{"formula": "orthorhombic FeSe2(010) covered by cubic AlAs(110)", "xc": "ML-r2SCAN+rVV10 with HSE06 band edges", "VBO (AlAs − FeSe2) [eV]": -0.3}
{"formula": "F-43m CuI(110) on Amm2 KNbO3(100)", "xc": "ML-r2SCAN+rVV10 with HSE06 band edges", "VBO (CuI − KNbO3) [eV]": 2.2}
{"formula": "Pm-3m KMgH3(100) on R-3c AlF3(01-12)", "xc": "ML-r2SCAN+rVV10 with HSE06 band edges", "VBO (KMgH3 − AlF3) [eV]": 6.3}
{"formula": "cubic C(100) covered by tetragonal SnO2(101)", "xc": "ML-r2SCAN+rVV10 with HSE06 band edges", "VBO (SnO2 − C) [eV]": -1.8}
{"formula": "trigonal Ag2BaS2(0001) covered by hexagonal MoS2(0001)", "xc": "ML-r2SCAN+rVV10 with HSE06 band edges", "VBO (MoS2 − Ag2BaS2) [eV]": -0.4}
{"formula": "cubic Bi4Si3O12(100) covered by tetragonal BaTiO3(110), fit 2", "xc": "ML-r2SCAN+rVV10 with HSE06 band edges", "VBO (BaTiO3 − Bi4Si3O12) [eV]": 0.2}
{"formula": "monoclinic Ta2O5(110) covered by cubic LiCl(100), fit 2", "xc": "ML-r2SCAN+rVV10 with HSE06 band edges", "VBO (LiCl − Ta2O5) [eV]": -0.3}
{"formula": "I4/mmm CaO2(001) on Pm-3m BaSnO3(100)", "xc": "ML-r2SCAN+rVV10 with HSE06 band edges", "VBO (CaO2 − BaSnO3) [eV]": 0.3}
{"formula": "HgS(100) [Fm-3m] covered by cubic NaCl(110)", "xc": "ML-r2SCAN+rVV10 with HSE06 band edges", "VBO (NaCl − HgS) [eV]": -2.5}
{"formula": "R-3m SrCN2(01-12) on F-43m ScPtSb(110), fit 2", "xc": "ML-r2SCAN+rVV10 with HSE06 band edges", "VBO (SrCN2 − ScPtSb) [eV]": -3.0}
{"formula": "I41/amd HfSiO4(101) on Pnma CaSnO3(001)", "xc": "ML-r2SCAN+rVV10 with HSE06 band edges", "VBO (HfSiO4 − CaSnO3) [eV]": 0.0}
{"formula": "P-1 HfZrO4(001) [baddeleyite (001)] on C2/m As2Te3(001)", "xc": "ML-r2SCAN+rVV10 with HSE06 band edges", "VBO (HfZrO4 − As2Te3) [eV]": -3.1}
{"formula": "tetragonal ScVO4(100) covered by rhombohedral MoS2(0001)", "xc": "ML-r2SCAN+rVV10 with HSE06 band edges", "VBO (MoS2 − ScVO4) [eV]": 3.0}
{"formula": "cubic BaTe(100) covered by cubic Bi2Sn2O7(110)", "xc": "ML-r2SCAN+rVV10 with HSE06 band edges", "VBO (Bi2Sn2O7 − BaTe) [eV]": -2.1}
{"formula": "cubic C(110) covered by cubic RbH(100), fit 3", "xc": "ML-r2SCAN+rVV10 with HSE06 band edges", "VBO (RbH − C) [eV]": 1.3}
{"formula": "P4/nmm LaCuOSe(102) on I4/mmm Sr4As2O(001)", "xc": "ML-r2SCAN+rVV10 with HSE06 band edges", "VBO (LaCuOSe − Sr4As2O) [eV]": -0.3}
{"formula": "tetragonal AgGaSe2(101) covered by layered antiperovskite Na4OI2(001)", "xc": "ML-r2SCAN+rVV10 with HSE06 band edges", "VBO (Na4OI2 − AgGaSe2) [eV]": -0.1}
{"formula": "I41/amd BaCu2O2(001) on Ibam Ba2ZnSb2(010)", "xc": "ML-r2SCAN+rVV10 with HSE06 band edges", "VBO (BaCu2O2 − Ba2ZnSb2) [eV]": -1.7}
{"formula": "orthorhombic antiperovskite Ba3GeO(010) covered by cubic LaP(100)", "xc": "ML-r2SCAN+rVV10 with HSE06 band edges", "VBO (LaP − Ba3GeO) [eV]": -0.4}
{"formula": "tetragonal SnO2(100) covered by orthorhombic SrGd2O4(001)", "xc": "ML-r2SCAN+rVV10 with HSE06 band edges", "remark": "4f levels left out", "VBO (SrGd2O4 − SnO2) [eV]": 1.4}
{"formula": "cubic HfO2(110) covered by cubic BAs(110)", "xc": "ML-r2SCAN+rVV10 with HSE06 band edges", "VBO (BAs − HfO2) [eV]": 3.8}
{"formula": "tetragonal CuInSe2(101) covered by tetragonal RbAgO(100)", "xc": "ML-r2SCAN+rVV10 with HSE06 band edges", "VBO (RbAgO − CuInSe2) [eV]": -0.5}
{"formula": "α-CdP2(100) covered by orthorhombic KAs(010), fit 2", "xc": "ML-r2SCAN+rVV10 with HSE06 band edges", "VBO (KAs − CdP2) [eV]": 0.7}
{"formula": "perovskite YScO3(001) covered by rosiaite-type PbSb2O6(10-11), fit 2", "xc": "ML-r2SCAN+rVV10 with HSE06 band edges", "VBO (PbSb2O6 − YScO3) [eV]": 0.3}